Compound & Space group & Theory & Remark & Predicted band gap [eV] \\
\hline
Au$_{3}$Ni$_{4}$Pt$_{6}$V & P4/mmm, no. 123 & ML-r2SCAN & - & 0.0 \\
CrNb$_{8}$O$_{32}$Pr$_{7}$ & C2, no. 5 & ML-r2SCAN & 4f levels left out & 2.6 \\